Crystal	Space group	Case	Functional	Remark	Result
Ca0.5Pb0.5HfO3/PbTiO3 on K0.5Ag0.5TaO3(001)	-	-	an ML model of a dielectric-dependent hybrid+SOC	this method failed a lab check	barrier height for electrons going from Ca0.5Pb0.5HfO3 to PbTiO3 -1.98 eV
a-Bi65Nb35	-	-	ML-r2SCAN	a learned potential made the glass	dens. 9.09 g/cm3
KAgB8O2	No. 8	Ag interstitial, in the growth that favours it most	ML-r2SCAN with HSE06 band edges	further charges may be stable	defect formation energy with E_F halfway between the VBM and CBM 3.25 eV
Sc2CuSi	No. 11	-	ML-r2SCAN	-	predicted energy band gap 0.00 eV
Ni5AlAs	No. 123	neutral As monovacancy, As-rich	ML-r2SCAN	-	E_form 3.70 eV
CaAu3	No. 225	-	ML-r2SCAN	-	intrinsic resistivity at 300 K 11.7 micro-ohm cm
Li2Ti(BrO3)6	No. 143	O monovacancy	ML-r2SCAN with HSE06 band edges	further charges may be stable	(0/1+) CTL above the VBM 1.83 eV
Fe3Rh4Zn	R-3m	(11-20) surface	ML-RPBE	-	CO adsorption energy (RPBE) -1.57 eV
Ru2W3Te4	No. 12	(10-1)-oriented surface	ML-r2SCAN	-	vacuum work function 4.35 eV
La6Ge3Pb2SBr8	No. 166	-	ML-r2SCAN and r2SCAN+rVV10	-	clamped-ion dielectric permittivity ε(∞) 9.0
AuP5	P4/mmm	-	ML-r2SCAN	-	plasma energy 5.35 eV
Nb2VTe4Se2	P3m1	(11-20) surface	ML-r2SCAN+rVV10	-	surface energy per unit area 0.87 J m⁻²
BaAu2SnSeS3	No. 1	-	ML-r2SCAN and r2SCAN+rVV10	-	clamped-ion dielectric permittivity ε(∞) 6.59
Sr2Li4SiGeS8	No. 76	-	ML-HSE06	-	predicted energy band gap 3.69 eV
amorphous S63Ta34Mg3 oxide	-	-	ML-r2SCAN	a learned potential made the glass	predicted band gap E_g including band-tail states 3.40 eV
AlGaSb (68.75% Al)–CdMgS (56.25% Cd) heterointerface (substrate: InP(001))	-	-	ML-HSE06+SOC	this method failed a lab check	barrier height for electrons going from Al0.6875Ga0.3125Sb to Cd0.5625Mg0.4375S -0.56 eV
Co4Ge	No. 87	neutral Co monovacancy, Co-rich	ML-r2SCAN	-	E_form 0.71 eV
BaSrBi4O12	No. 51	-	ML-r2SCAN	-	modulus of rigidity (G) 57 GPa
Co3AlGe8	No. 221	-	ML-r2SCAN	-	intrinsic resistivity at 300 K 25.6 micro-ohm cm
RbBS3	P21/c	F on S's site, in the growth that favours it most	ML-r2SCAN with HSE06 band edges	further charges may be stable	defect formation energy with E_F halfway between the VBM and CBM 1.15 eV
TbPd2Pt	No. 166	-	ML-r2SCAN	-	plasma energy 3.54 eV
amorphous HfO2 with a Si3Ni overlayer, with 7 interfacial O atoms per nm²	-	-	ML-r2SCAN	a learned potential made the glass; this method failed a lab check	effective metal work function 3.88 eV
SrSn0.25Ti0.75O3–La0.5Y0.5Sc0.5Lu0.5O3 heterointerface (substrate: BiSc0.25Lu0.75O3(001))	-	-	an ML model of a dielectric-dependent hybrid+SOC	this method failed a lab check	barrier height for electrons going from SrSn0.25Ti0.75O3 to La0.5Y0.5Sc0.5Lu0.5O3 2.93 eV
Co in hcp Co at 650 K	-	-	ML-r2SCAN	-	grain-boundary segregation free energy ΔG_seg -0.10 eV